Surrogate-model predictions

Compound  Method  Remark  Result
Ag2O(100) [Pn-3m]/BaS3(001) [P-421m] interface  surrogate r2SCAN+rVV10  -  separation work 1.09 J m-2
Mg(0001) on TaN(10−10) (tungsten carbide structure)  surrogate r2SCAN+rVV10  this method has passed no lab check, and failed one on pairs that react  ideal work of separation (W_sep) 1.89 J m-2
PbSe(100) [Fm-3m]/Cu2WS4(001) [I-42m] interface  surrogate r2SCAN+rVV10  -  separation work 0.31 J m-2
MoC(10-10) [P-6m2]/Al(110) [Fm-3m] interface  surrogate r2SCAN+rVV10  -  separation work 3.66 J m-2